Estimates for ideal, clean interfaces

formula & theory & remark & result \\
\hline
hexagonal Nb5N6(10-12)/fcc thorium(100) interface & surrogate r2SCAN+rVV10 & - & work of separation per unit area 3.02 J/m2 \\
rhodium(001)–TaN-terminated ε-TaN-structured tantalum nitride (11−21) interface & surrogate r2SCAN+rVV10 & this method has passed no lab check, and failed one on pairs that react & interface separation energy 4.33 J/m2 \\
C2/m CoGe(100) on R-3m MoB2(01-12) & surrogate r2SCAN+rVV10 & - & work of separation per unit area 3.71 J/m2 \\
Pt3Sn(111)–Ti-terminated calcium titanate (010) interface & surrogate r2SCAN+rVV10 & this method failed a lab check: a work of adhesion's change between two substrates & interface separation energy 1.27 J/m2 \\
Pm-3m HoRh(110) on P43212 Cu2S(100) & surrogate r2SCAN+rVV10 & this method failed a lab check: work of separation & work of separation per unit area 2.16 J/m2 \\
cubic LaRh2(111)/cubic Cu3Au(111) interface & surrogate r2SCAN+rVV10 & - & work of separation per unit area 2.81 J/m2 \\
tetragonal FeNi(100)/cubic lithium chloride (100) interface & surrogate r2SCAN+rVV10 & this method failed a lab check: work of separation & work of separation per unit area 0.56 J/m2 \\
P63mc ZnO(11-20) on C2/c LaNbO4(010) & surrogate r2SCAN+rVV10 & - & work of separation per unit area 1.5 J/m2 \\
hexagonal sodium phosphide (10-10)/orthorhombic CsS(010) interface & surrogate r2SCAN+rVV10 & - & work of separation per unit area 0.34 J/m2 \\
orthorhombic calcium chloride (100)/orthorhombic ruthenium diantimonide (010) interface & surrogate r2SCAN+rVV10 & - & work of separation per unit area 0.23 J/m2 \\
I4/mmm In(101) on Pnma CaH2(001) & surrogate r2SCAN+rVV10 & this method failed a lab check: work of separation & work of separation per unit area 0.67 J/m2 \\
cubic MgAu(111)/CsCl-type YbPd(111) interface & surrogate r2SCAN+rVV10 & - & work of separation per unit area 3.01 J/m2 \\
Fm-3m Li2S(110) on P-43m Cu3NbS4(110) & surrogate r2SCAN+rVV10 & - & work of separation per unit area 0.82 J/m2 \\
L21 Co2FeAl(111)/hexagonal tantalum disilicide (0001) interface & surrogate r2SCAN+rVV10 & - & work of separation per unit area 4.65 J/m2 \\
cubic lanthanum monoselenide (100)/rhombohedral iridium trifluoride (10-11) interface & surrogate r2SCAN+rVV10 & this method failed a lab check: work of separation & work of separation per unit area 3.81 J/m2 \\
fcc platinum(110)/hexagonal molybdenum monocarbide (10-11) interface & surrogate r2SCAN+rVV10 & - & work of separation per unit area 4.68 J/m2 \\